Estimated by a model fitted to DFT

* R-3m Bi2Te2Se(0001) on R-3m YOF(0001): ML-r2SCAN+rVV10 work of separation 0.22 J/m²
* LaPd3(100)/Mo3B2(201): ML-r2SCAN+rVV10 work of separation 3.72 J/m²
* Ti2InN(0001)/TiGa3(001): ML-r2SCAN+rVV10 work of separation 4.27 J/m²
* Pt2Ge3(201)/trinickel silicide (100): ML-r2SCAN+rVV10 work of separation 3.95 J/m²
* tantalum triselenide (001)/SrCaSn(100): ML-r2SCAN+rVV10 (remark: this method failed a lab check: work of separation) work of separation 1.24 J/m²
* Ir3Ge7(110)/tantalum digermanide (10-10): ML-r2SCAN+rVV10 work of separation 2.71 J/m²
* hafnium(0001)/barium germanate (001): ML-r2SCAN+rVV10 (remark: this method failed a lab check: work of separation) work of separation 1.5 J/m²
* strontium pyroniobate (010)/copper niobium sulfide (110): ML-r2SCAN+rVV10 work of separation 0.95 J/m²
* cobalt monosilicide (100)/AuSn(10-10): ML-r2SCAN+rVV10 work of separation 1.77 J/m²
* Pd2B(010)/TaRuSb(100): ML-r2SCAN+rVV10 (remark: this method failed a lab check: work of separation) work of separation 2.62 J/m²
* Au(111) on ThO2(111) (fluorite structure): ML-r2SCAN+rVV10 (remark: this method failed a lab check: a work of adhesion's change between two substrates) work of separation 0.74 J/m²
* TbZn(100)/trimolybdenum silicide (100): ML-r2SCAN+rVV10 work of separation 4.02 J/m²
* Fm-3m LuS(100) on Fd-3m Ti2C(100): ML-r2SCAN+rVV10 work of separation 1.76 J/m²
* MnGa(001)/trititanium aluminide (0001): ML-r2SCAN+rVV10 work of separation 3.96 J/m²
* AuSn(10-11)/PtSb(10-11): ML-r2SCAN+rVV10 work of separation 2.25 J/m²
* lanthanum borate (011)/magnesium aluminate (111): ML-r2SCAN+rVV10 work of separation 2.87 J/m²
* Pm-3m ThRh3(100) on Im-3m V(100): ML-r2SCAN+rVV10 work of separation 7.14 J/m²
* Ag2BaSnSe4(010)/lithium antimonide (111): ML-r2SCAN+rVV10 work of separation 0.53 J/m²
* InGaSb2(100) [zincblende (110)]/HfPdSn(100): ML-r2SCAN+rVV10 work of separation 1.56 J/m²
* Au(001) on NiSi(111) (MnP structure): ML-r2SCAN+rVV10 (remark: this method has passed no lab check, and failed one on pairs that react) work of separation 2.55 J/m²
* Tl(0001) on VC(001) (rock salt structure): ML-r2SCAN+rVV10 (remark: this method has passed no lab check, and failed one on pairs that react) work of separation 1.04 J/m²
* P63/mmc Ti3Al(10-10) on I4/mmm Y2BiO2(103): ML-r2SCAN+rVV10 work of separation 2.4 J/m²
* P4/mmm CuAu(101) on R-3m PdCoO2(01-12): ML-r2SCAN+rVV10 work of separation 1.84 J/m²
* calcium fluoride (110)/potassium selenide (111): ML-r2SCAN+rVV10 work of separation 0.37 J/m²